Properties predicted by machine learning for known or invented materials (not first-principles results):

[ML-r2SCAN+rVV10 and HSE06] GeH3SnNa3O7P2 (P21/m): electronic contribution to the polarizability = 19.2 Å³ per formula unit
[ML-hybrid DFT (HSE06)] Mg2FeGeSe2S2 (Pmn21): electronic contribution to the polarizability = 27.1 Å³ per formula unit
[ML-hybrid DFT (HSE06)] TaMgO3 (#146): electronic contribution to the polarizability = 7.5 Å³ per formula unit
[ML-hybrid DFT (HSE06)] TlYTe2 (#166): electronic contribution to the polarizability = 23.4 Å³ per formula unit
[ML-hybrid DFT (HSE06)] Gd3Y3Al2Hg2S14 (P63): electronic contribution to the polarizability = 75 Å³ per formula unit
[ML-hybrid DFT (HSE06)] SrCuSi4O10 (P4/ncc): electronic contribution to the polarizability = 17.1 Å³ per formula unit
[ML-hybrid DFT (HSE06)] eulytine-type bismuth germanate: electronic contribution to the polarizability = 34.6 Å³ per formula unit
[ML-DFT (r2SCAN)] SrBi2Al2O7 (#65): electronic contribution to the polarizability = 21.8 Å³ per formula unit
[ML-DFT (r2SCAN)] CsFeSnO4 (#33): electronic contribution to the polarizability = 13.9 Å³ per formula unit
[ML-hybrid DFT (HSE06)] RbIO4 (I41/a): electronic contribution to the polarizability = 8.9 Å³ per formula unit
[ML-hybrid DFT (HSE06)] Rb6Hg3Te4Se2 (P1): electronic contribution to the polarizability = 70 Å³ per formula unit
[ML-hybrid DFT (HSE06)] Zn2Tc3MoO11 (#15): electronic contribution to the polarizability = 28.9 Å³ per formula unit